{"compound": "La3Ge6P11", "space_group": "#100", "method": "ML-HSE06", "linear birefringence": 0.075}
{"compound": "NaVO3", "space_group": "#62", "method": "ML-HSE06", "linear birefringence": 0.152}
{"compound": "B2O3", "space_group": "#60", "method": "ML-r2SCAN", "linear birefringence": 0.020}
{"compound": "Ga2Si6Ag2GeO18", "space_group": "P-1", "method": "ML-r2SCAN", "linear birefringence": 0.029}
{"compound": "BaFeAs2O7", "space_group": "#62", "method": "ML-HSE06", "linear birefringence": 0.029}
{"compound": "TcH3Sn2O2Br2", "space_group": "P-1", "method": "ML-HSE06", "linear birefringence": 0.284}
{"compound": "EuY2O4I", "space_group": "#123", "method": "ML-r2SCAN and HSE06", "linear birefringence": 0.065}
{"compound": "Fr6Na3Nb2Sb3Cl26", "space_group": "#156", "method": "ML-HSE06", "linear birefringence": 0.023}
{"compound": "BaSb2F12", "space_group": "#2", "method": "ML-HSE06", "linear birefringence": 0.011}
{"compound": "GdSbI6", "space_group": "C2", "method": "ML-r2SCAN and r2SCAN+rVV10", "linear birefringence": 0.186}
{"compound": "CuMg2FeO6", "space_group": "#146", "method": "ML-r2SCAN+U and HSE06", "linear birefringence": 0.049}
{"compound": "Sr2Y4CoSe2O9", "space_group": "#7", "method": "ML-r2SCAN", "linear birefringence": 0.221}
{"compound": "TiZn10In2B6O24", "space_group": "#146", "method": "ML-r2SCAN", "linear birefringence": 0.037}
{"compound": "SrZr2O2(LaO3)2", "space_group": "R-3m", "method": "ML-r2SCAN, of the electrons alone, at long wavelengths", "linear birefringence": 0.037}
{"compound": "CaHgTi2O6", "space_group": "P42212", "method": "ML-PBEsol+U", "linear birefringence": 0.027}
{"compound": "SrCaZnF6", "space_group": "#163", "method": "ML-HSE06", "linear birefringence": 0.021}